{"compound": "Mg₆Sn₂Ge(001)", "space_group": "Immm", "method": "ML-DFT-r2SCAN", "ionization energy [eV]": 3.9}
{"compound": "CaMn(C₃H₂O₄)₂·4H₂O(10-1)", "space_group": "C2/c", "method": "ML-r2SCAN+U+rVV10", "ionization energy [eV]": 5.5}
{"compound": "BaFe₂GeSe₆(100)", "space_group": "P42₁2", "method": "ML-r2SCAN+rVV10", "ionization energy [eV]": 5.6}
{"compound": "ZnInAsTe(110)", "space_group": "Pca2₁", "method": "ML-DFT-r2SCAN", "ionization energy [eV]": 5.3}
{"compound": "AgC₂N₂H₄S(10-10)", "space_group": "P-6", "method": "ML-r2SCAN+rVV10", "ionization energy [eV]": 5.4}
{"compound": "KSiIO6", "space_group": "P312", "system": "(0001) surface", "method": "ML-DFT-r2SCAN", "ionization energy [eV]": 5.0}
{"compound": "Sr4Ca6Al5Sb5N20", "space_group": "Pm", "system": "(001) surface", "method": "ML-r2SCAN+rVV10", "ionization energy [eV]": 3.6}
{"compound": "K₄Sc₈Sb₃Te₈As(01-12)", "space_group": "P-3m1", "method": "ML-DFT-r2SCAN", "ionization energy [eV]": 4.1}
{"compound": "CsLiAl₂S₂Br₄(010)", "space_group": "C2/c", "method": "ML-DFT-r2SCAN", "ionization energy [eV]": 6.5}
{"compound": "GaSiCN(11-20)", "space_group": "R3m", "method": "ML-DFT-r2SCAN", "ionization energy [eV]": 5.4}
{"compound": "Cs₂NaBiO₃(110)", "space_group": "P2₁3", "method": "ML-DFT-r2SCAN", "ionization energy [eV]": 3.8}
{"compound": "Cs10AsNS8Cl4", "space_group": "Imm2", "system": "(013) surface", "method": "ML-DFT-r2SCAN", "ionization energy [eV]": 3.7}
{"compound": "Mg₂HgZn₂S₅(001)", "space_group": "I-4m2", "method": "ML-DFT-r2SCAN", "ionization energy [eV]": 6.2}
{"compound": "ReTePo(0001)", "space_group": "P-3m1", "method": "ML-r2SCAN+rVV10", "ionization energy [eV]": 4.5}
{"compound": "Ca₄Ga₂Se₉(021)", "space_group": "Pbam", "method": "ML-r2SCAN+rVV10", "ionization energy [eV]": 4.8}
{"compound": "Mg₉SeS₃O₈(100)", "space_group": "P2₁", "method": "ML-DFT-r2SCAN", "ionization energy [eV]": 5.3}
{"compound": "MnTc2O8", "space_group": "C2/m", "system": "(31-1) surface", "method": "ML-DFT-r2SCAN", "ionization energy [eV]": 7.1}
{"compound": "Er3CuSiS7", "space_group": "P63", "system": "(11-20) surface", "method": "ML-DFT-r2SCAN", "remark": "4f levels left out", "ionization energy [eV]": 4.5}
{"compound": "TbYO3", "space_group": "Pnma", "system": "(121) surface", "method": "ML-DFT-r2SCAN", "remark": "4f levels left out", "ionization energy [eV]": 5.9}
{"compound": "ClO₂F(101)", "space_group": "P2₁2₁2₁", "method": "ML-DFT-r2SCAN", "ionization energy [eV]": 8.8}
{"compound": "BaGd2Ge2O9", "space_group": "Fmm2", "system": "(010) surface", "method": "ML-DFT-r2SCAN", "ionization energy [eV]": 5.2}
{"compound": "ZrO2", "space_group": "Fm-3m", "system": "(311) surface", "method": "ML-DFT-r2SCAN", "ionization energy [eV]": 6.8}
{"compound": "Sr₂Sc₂Cr₃SbO₁₂(001)", "space_group": "C2/m", "method": "ML-DFT-r2SCAN", "ionization energy [eV]": 3.3}
{"compound": "Sr₃ZnTcO₆(10-14)", "space_group": "R-3c", "method": "ML-DFT-r2SCAN", "ionization energy [eV]": 2.8}